According to ML-r2SCAN meta-GGA, Sr₆TaAl₉Si₆ (No. 88) has a plasma energy of 1.95 eV.